crystal	space group	system	theory	remark	result
MgPd on Si(001), with segregated B	-	-	ML-r2SCAN with HSE06 band edges	this method failed a lab check	Schottky barrier Φn 0.60 eV
amorphous B2O3-SiO2-P2O5 (molar ratio 33.6:54:12.4)	-	-	ML-r2SCAN with HSE06's shift	a learned potential made the glass; this method failed a lab check	estimated Tauc band gap 7.88 eV
KScIn2Cl6	R-3	-	ML-r2SCAN+rVV10	-	CBM effective mass 3.9 m_0
InSb0.4375P0.5625/GaSb, pseudomorphic on In0.125Al0.875Sb(110)	-	-	ML-HSE06 with spin–orbit coupling	this method failed a lab check	CBM of GaSb relative to InP0.5625Sb0.4375 0.34 eV
LuMnFeTeS8O8	P-31c	-	ML-HSE	-	high-frequency dielectric constant 4.47
bilayer MgAsSe3	-	-	ML-r2SCAN+rVV10	this method failed a lab check	work of separation W_sep 0.242 J/m^2
ReWAgCaO8	No. 13	temperature: 300	ML-r²SCAN	-	r2SCAN-BTE orientationally averaged lattice thermal conductivity at room temperature in the isotopically pure limit 0.99 W m-1 K-1
Ca2B6O11	No. 100	N replacing O	ML-DD-RSH-CAM	further charges may be stable	acceptor ionization energy (-/0) 4.10 eV
Sn3Co2Ba6Se4S6	No. 1	-	ML-r2SCAN+rVV10	-	effective hole mass 3.7 m_0
monolayer ZrSe3/TaC(100) interface	-	-	ML-r2SCAN+rVV10 with HSE06 band edges	this method failed a lab check	Schottky barrier Φn 0.37 eV
Ga0.875Al0.125N/In0.125Al0.4375Ga0.4375N, pseudomorphic on ZnO(0001)	-	-	ML-HSE06 with spin–orbit coupling	this method failed a lab check	CBM of In0.125Al0.4375Ga0.4375N relative to Al0.125Ga0.875N 0.03 eV
V3Ta in contact with HfSiO4, interfacial oxygen 7 nm⁻²	-	-	ML-r²SCAN	a learned potential made the glass	ideal work of separation with unrelaxed surfaces 1.62 J/m^2